Li₁₄Si₁₇H₁₄C₁₇O₁₄ (P-1, triclinic) was studied in ML-HSE06, where its predicted E_gap equals 4.14 eV. Within ML-r2SCAN, Ca₃CdTe₂S₂ (Pmm2, orthorhombic) is found to have a clamped-ion dielectric permittivity ε(∞) of 5.24.